Na0.5Ag0.5TaO3/Ba0.5Pb0.5TiO3 on GdScO3(001) | an ML model of a dielectric-dependent hybrid+SOC (remark: this method failed a lab check) | electron barrier from Na0.5Ag0.5TaO3 into Ba0.5Pb0.5TiO3 -0.48 eV
junction between BaSnO3 and AgTaO3, (001) orientation, at the in-plane lattice constant of LaScO3 | an ML model of a dielectric-dependent hybrid+SOC (remark: this method failed a lab check) | electron barrier from BaSnO3 into AgTaO3 0.76 eV
junction between Ba0.5Pb0.5Hf0.25Sn0.75O3 and LaScxLu1−xO3 (x = 0.25), (001) orientation, at the in-plane lattice constant of AgTa0.25Nb0.75O3 | an ML model of a dielectric-dependent hybrid+SOC (remark: this method failed a lab check) | electron barrier from Ba0.5Pb0.5Hf0.25Sn0.75O3 into LaSc0.25Lu0.75O3 2.73 eV
junction between β-(AlxGa1−x)2O3 (x = 0.25) and β-AlInxGa1−xO3 (x = 0.5), (−201) orientation, at the in-plane lattice constant of β-In0.5Ga1.5O3 | an ML model of a dielectric-dependent hybrid+SOC (remark: this method failed a lab check) | electron barrier from β-Al0.5Ga1.5O3 into β-AlIn0.5Ga0.5O3 0.16 eV
junction between La0.5Bi0.5Al0.75Sc0.25O3 and SrZrxSn1−xO3 (x = 0.5), (001) orientation, at the in-plane lattice constant of Ba0.5Pb0.5TiO3 | an ML model of a dielectric-dependent hybrid+SOC (remark: this method failed a lab check) | electron barrier from La0.5Bi0.5Al0.75Sc0.25O3 into SrZr0.5Sn0.5O3 1.80 eV
junction between β-Al0.75In0.5Ga0.75O3 and β-Al1.25In0.25Ga0.5O3, (010) orientation, at the in-plane lattice constant of β-Ga2O3 | an ML model of a dielectric-dependent hybrid+SOC (remark: this method failed a lab check) | electron barrier from β-Al0.75In0.5Ga0.75O3 into β-Al1.25In0.25Ga0.5O3 0.80 eV
junction between KNbO3 and BaSnxGe1−xO3 (x = 0.25), (001) orientation, at the in-plane lattice constant of SrTi0.75Ge0.25O3 | an ML model of a dielectric-dependent hybrid+SOC (remark: this method failed a lab check) | electron barrier from KNbO3 into BaSn0.25Ge0.75O3 -1.09 eV
junction between CaHfO3 and La0.5Y0.5Al0.25Lu0.75O3, (001) orientation, at the in-plane lattice constant of Sr0.5Pb0.5Hf0.25Ti0.75O3 | an ML model of a dielectric-dependent hybrid+SOC (remark: this method failed a lab check) | electron barrier from CaHfO3 into La0.5Y0.5Al0.25Lu0.75O3 0.66 eV
junction between BaZrO3 and BaxCa1−xZrO3 (x = 0.5), (001) orientation, at the in-plane lattice constant of NaTaO3 | an ML model of a dielectric-dependent hybrid+SOC (remark: this method failed a lab check) | electron barrier from BaZrO3 into Ba0.5Ca0.5ZrO3 0.29 eV
β-Al0.25In0.25Ga1.5O3/β-Al0.5In0.5GaO3 on β-In0.25Ga1.75O3(001) | an ML model of a dielectric-dependent hybrid+SOC (remark: this method failed a lab check) | electron barrier from β-Al0.25In0.25Ga1.5O3 into β-Al0.5In0.5GaO3 0.01 eV
junction between β-(AlxGa1−x)2O3 (x = 0.25) and β-Al1.25In0.5Ga0.25O3, (−201) orientation, at the in-plane lattice constant of β-Ga2O3 | an ML model of a dielectric-dependent hybrid+SOC (remark: this method failed a lab check) | electron barrier from β-Al0.5Ga1.5O3 into β-Al1.25In0.5Ga0.25O3 0.29 eV
junction between BaxPb1−xHfO3 (x = 0.5) and SrxPb1−xHfO3 (x = 0.5), (001) orientation, at the in-plane lattice constant of BiIn0.75Lu0.25O3 | an ML model of a dielectric-dependent hybrid+SOC (remark: this method failed a lab check) | electron barrier from Ba0.5Pb0.5HfO3 into Sr0.5Pb0.5HfO3 0.19 eV
junction between LaxBi1−xLuO3 (x = 0.5) and PbSnxTi1−xO3 (x = 0.5), (001) orientation, at the in-plane lattice constant of NdGaO3 | an ML model of a dielectric-dependent hybrid+SOC (remark: this method failed a lab check) | electron barrier from La0.5Bi0.5LuO3 into PbSn0.5Ti0.5O3 -0.92 eV
junction between β-Ga2O3 and β-(AlxGa1−x)2O3 (x = 0.125), (010) orientation, at the in-plane lattice constant of β-In0.25Ga1.75O3 | an ML model of a dielectric-dependent hybrid+SOC (remark: this method failed a lab check) | electron barrier from β-Ga2O3 into β-Al0.25Ga1.75O3 0.22 eV
junction between β-(AlxIn1−x)2O3 (x = 0.75) and β-(AlxGa1−x)2O3 (x = 0.25), (−201) orientation, at the in-plane lattice constant of β-Al1.25Ga0.75O3 | an ML model of a dielectric-dependent hybrid+SOC (remark: this method failed a lab check) | electron barrier from β-Al1.5In0.5O3 into β-Al0.5Ga1.5O3 -0.53 eV
PbGeO3/Ba0.5Sr0.5ZrO3 on Ba0.5Pb0.5TiO3(001) | an ML model of a dielectric-dependent hybrid+SOC (remark: this method failed a lab check) | electron barrier from PbGeO3 into Ba0.5Sr0.5ZrO3 3.47 eV
junction between β-AlInxGa1−xO3 (x = 0.25) and β-(AlxGa1−x)2O3 (x = 0.75), (−201) orientation, at the in-plane lattice constant of β-Al0.25In0.25Ga1.5O3 | an ML model of a dielectric-dependent hybrid+SOC (remark: this method failed a lab check) | electron barrier from β-AlIn0.25Ga0.75O3 into β-Al1.5Ga0.5O3 0.51 eV
junction between SrHfO3 and KTaxNb1−xO3 (x = 0.75), (001) orientation, at the in-plane lattice constant of KNbO3 | an ML model of a dielectric-dependent hybrid+SOC (remark: this method failed a lab check) | electron barrier from SrHfO3 into KTa0.75Nb0.25O3 -2.62 eV
junction between β-AlInxGa1−xO3 (x = 0.25) and β-(InxGa1−x)2O3 (x = 0.125), (010) orientation, at the in-plane lattice constant of β-Al0.25Ga1.75O3 | an ML model of a dielectric-dependent hybrid+SOC (remark: this method failed a lab check) | electron barrier from β-AlIn0.25Ga0.75O3 into β-In0.25Ga1.75O3 -0.87 eV
junction between LaScO3 and KTaO3, (001) orientation, at the in-plane lattice constant of BiLuO3 | an ML model of a dielectric-dependent hybrid+SOC (remark: this method failed a lab check) | electron barrier from LaScO3 into KTaO3 -2.47 eV
junction between SrxCa1−xZrO3 (x = 0.5) and AgNbO3, (001) orientation, at the in-plane lattice constant of SrTiO3 | an ML model of a dielectric-dependent hybrid+SOC (remark: this method failed a lab check) | electron barrier from Sr0.5Ca0.5ZrO3 into AgNbO3 -2.56 eV
Ba0.5Sr0.5TiO3/YScO3 on PrScO3(001) | an ML model of a dielectric-dependent hybrid+SOC (remark: this method failed a lab check) | electron barrier from Ba0.5Sr0.5TiO3 into YScO3 2.93 eV
junction between KTaxNb1−xO3 (x = 0.5) and K0.5Ag0.5Nb0.75Sb0.25O3, (001) orientation, at the in-plane lattice constant of Ba0.5Sr0.5TiO3 | an ML model of a dielectric-dependent hybrid+SOC (remark: this method failed a lab check) | electron barrier from KTa0.5Nb0.5O3 into K0.5Ag0.5Nb0.75Sb0.25O3 -0.16 eV
junction between LaGaxSc1−xO3 (x = 0.75) and BiAlxSc1−xO3 (x = 0.25), (001) orientation, at the in-plane lattice constant of LaInO3 | an ML model of a dielectric-dependent hybrid+SOC (remark: this method failed a lab check) | electron barrier from LaGa0.75Sc0.25O3 into BiAl0.25Sc0.75O3 -1.95 eV